Surrogate-model predictions

| crystal | symmetry | system | method | result |
|---|---|---|---|---|
| 4H-silicon carbide | P6_3mc | boron–copper complex (B(C)–Cu(i)) | ML-predicted HSE06 | pair binding energy (positive = bound) for neutral pair from neutral constituents 3.32 eV |
| sinoite (disilicon dinitride oxide) | - | phosphorus–scandium complex (P(Si)–Sc(Si)) | estimated HSE06 | pair binding energy (positive = bound) for neutral pair from neutral constituents 5.63 eV |
| hexagonal lanthana | P-3m1 | sulfur–zirconium complex (S(O)–Zr(La)) | estimated HSE06 | pair binding energy (positive = bound) for (S(O)-Zr(La))³⁺ from S(O)²⁺ + Zr(La)⁺ 0.54 eV |
| rutile germania | - | niobium–silicon complex (Nb(Ge)–Si(Ge)) | ML-estimated HSE06 | pair binding energy (positive = bound) for neutral pair from neutral constituents 0.11 eV |
| cubic zinc sulphide | - | antimony–tin complex (Sb(Zn)–Sn(Zn)) | ML-estimated HSE06 | pair binding energy (positive = bound) for (Sb(Zn)-Sn(Zn))⁺ from Sb(Zn)⁺ + Sn(Zn)⁰ 0.32 eV |
| monoclinic hafnia | - | vacancy–lithium complex (V(O)–Li(i)) | surrogate HSE06 | pair binding energy (positive = bound) for (V(O)-Li(i))³⁺ from V(O)²⁺ + Li(i)⁺ -0.17 eV |
| InP (indium phosphide) | - | lithium–nitrogen complex (Li(In)–N(P)) | estimated HSE06 | pair binding energy (positive = bound) for Fermi level in the middle of the gap 0.32 eV |
| bixbyite In2O3 | Ia-3 | Ca on In's site next to F on O's site | ML-estimated HSE06 | pair binding energy (positive = bound) for Fermi level at the conduction band minimum 0.73 eV |
| cubic Y2O3 | Ia-3 | Mn on Y's site next to interstitial H | surrogate HSE06 | pair binding energy (positive = bound) for (Mn(Y)-H(i))²⁻ from Mn(Y)⁻ + H(i)⁻ -0.16 eV |
| InGaZnO4 | P2/m | As on O's site next to Ta on In's site, an ordered alloy | estimated HSE06 | pair binding energy (positive = bound) for (As(O)-Ta(In))²⁺ from As(O)⁰ + Ta(In)²⁺ 0.2 eV |
| monoclinic zirconium dioxide | P2_1/c | yttrium–oxygen complex (Y(Zr)–O(i)) | surrogate HSE06 | pair binding energy (positive = bound) for (Y(Zr)-O(i))⁻ from Y(Zr)⁻ + O(i)⁰ 0.28 eV |
| monoclinic gallium(III) oxide | - | carbon–nitrogen complex (C(Ga)–N(O)) | estimated HSE06 | pair binding energy (positive = bound) for (C(Ga)-N(O))²⁺ from C(Ga)⁺ + N(O)⁺ 0.94 eV |